Estimated by a model fitted to DFT

{"compound": "ordered Hf₀.₅Zr₀.₅O₂", "space_group": "Pc", "system": "(As_O + Ca_Zr) complex, ordered alloy", "method": "ML-estimated hybrid DFT (HSE06)", "remark": "shallow levels aren't counted", "transition level above valence band (+3/+1) [eV]": 2.18}
{"compound": "diamond cubic Si", "space_group": "Fd-3m", "system": "Cu on Si's site next to interstitial Cu", "method": "estimated hybrid DFT (HSE06)", "remark": "shallow levels aren't counted", "transition level above valence band (+1/0) [eV]": 0.15}
{"compound": "m-HfO₂", "system": "(W_Hf + Feᵢ) complex", "method": "ML-predicted hybrid DFT (HSE06)", "remark": "shallow levels aren't counted", "transition level above valence band (+1/0) [eV]": 3.65}
{"compound": "fluorite CeO₂", "system": "(Be_Ce + Ti_Ce) complex", "method": "ML-predicted hybrid DFT (HSE06)", "remark": "shallow levels aren't counted", "transition level above valence band (+1/0) [eV]": 0.83}
{"compound": "hexagonal GeO₂", "system": "(S_O + S_O) complex", "method": "surrogate hybrid DFT (HSE06)", "remark": "shallow levels aren't counted", "transition level above valence band (+1/0) [eV]": 2.26}
{"compound": "corundum (Al₂O₃)", "system": "(Be_Al + F_O) complex", "method": "estimated hybrid DFT (HSE06)", "remark": "shallow levels aren't counted", "transition level above valence band (+1/0) [eV]": 0.64}
{"compound": "cubic diamond (C)", "system": "(V_C + Liᵢ) complex", "method": "estimated hybrid DFT (HSE06)", "remark": "shallow levels aren't counted", "transition level above valence band (+1/0) [eV]": 0.79}
{"compound": "indium gallium zinc oxide InGaZnO₄", "space_group": "P2/m", "system": "(Mn_Zn + Te_O) complex, ordered alloy", "method": "ML-estimated hybrid DFT (HSE06)", "remark": "shallow levels aren't counted", "transition level above valence band (+3/+2) [eV]": 0.67}
{"compound": "alpha-quartz SiO₂", "system": "(Ge_Si + K_Si) complex", "method": "surrogate hybrid DFT (HSE06)", "remark": "shallow levels aren't counted", "transition level above valence band (+2/+1) [eV]": 0.04}
{"compound": "diamond-cubic Ge", "space_group": "Fd-3m", "system": "Sb on Ge's site next to interstitial N", "method": "ML-hybrid DFT (HSE06)", "remark": "shallow levels aren't counted", "transition level above valence band (+2/+1) [eV]": 0.01}
{"compound": "aluminum nitride AlN", "system": "(Sc_Al + Oᵢ) complex", "method": "ML-hybrid DFT (HSE06)", "remark": "shallow levels aren't counted", "transition level above valence band (+1/0) [eV]": 0.39}
{"compound": "gallium nitride GaN", "system": "(V_N + Liᵢ) complex", "method": "ML-predicted hybrid DFT (HSE06)", "remark": "shallow levels aren't counted", "transition level above valence band (+1/0) [eV]": 2.41}
{"compound": "monoclinic ZrO₂", "system": "(Cd_Zr + Coᵢ) complex", "method": "surrogate hybrid DFT (HSE06)", "remark": "shallow levels aren't counted", "transition level above valence band (+1/0) [eV]": 1.6}
{"compound": "HfSiO₄", "space_group": "I4₁/amd", "system": "(Mo_Si + S_O) complex", "method": "ML-hybrid DFT (HSE06)", "remark": "shallow levels aren't counted", "transition level above valence band (-2/-3) [eV]": 6.93}
{"compound": "C-type Y₂O₃", "system": "(Ge_Y + Sc_Y) complex", "method": "ML-hybrid DFT (HSE06)", "remark": "shallow levels aren't counted", "transition level above valence band (-1/-2) [eV]": 5.14}
{"compound": "beta-Si₃N₄", "system": "(V_Si + Mnᵢ) complex", "method": "ML-predicted hybrid DFT (HSE06)", "remark": "shallow levels aren't counted", "transition level above valence band (-1/-2) [eV]": 2.78}
{"compound": "bixbyite In2O3", "space_group": "Ia-3", "system": "Li on In's site next to interstitial Mn", "method": "estimated hybrid DFT (HSE06)", "remark": "shallow levels aren't counted", "transition level above valence band (+1/0) [eV]": 2.41}
{"compound": "anatase TiO2", "space_group": "I41/amd", "system": "Nb on Ti's site next to Sr on Ti's site", "method": "ML-predicted hybrid DFT (HSE06)", "remark": "shallow levels aren't counted", "transition level above valence band (+3/+2) [eV]": 0.7}
{"compound": "gallium arsenide GaAs", "system": "(Cu_Ga + Mo_Ga) complex", "method": "surrogate hybrid DFT (HSE06)", "remark": "shallow levels aren't counted", "transition level above valence band (0/-1) [eV]": 0.65}
{"compound": "cubic Sc₂O₃", "space_group": "Ia3̄", "system": "pair made of scandium-site aluminum and vanadium at an interstitial site", "method": "surrogate hybrid DFT (HSE06)", "remark": "shallow levels aren't counted", "transition level above valence band (-1/-2) [eV]": 5.65}
{"compound": "BN", "space_group": "F-43m", "system": "Ba on B's site next to interstitial C", "method": "estimated hybrid DFT (HSE06)", "remark": "shallow levels aren't counted", "transition level above valence band (0/-1) [eV]": 3.33}
{"compound": "zinc-blende ZnS", "space_group": "F4̄3m", "system": "(Hf_Zn + V_Zn) complex", "method": "ML-hybrid DFT (HSE06)", "remark": "shallow levels aren't counted", "transition level above valence band (+1/0) [eV]": 0.24}
{"compound": "alpha-SnO", "space_group": "P4/nmm", "system": "(Te_O + V_Sn) complex", "method": "ML-estimated hybrid DFT (HSE06)", "remark": "shallow levels aren't counted", "transition level above valence band (0/-1) [eV]": 0.37}
{"compound": "4H-SiC", "space_group": "P63mc", "system": "Mg on Si's site next to interstitial N", "method": "ML-predicted hybrid DFT (HSE06)", "remark": "shallow levels aren't counted", "transition level above valence band (-1/-2) [eV]": 2.43}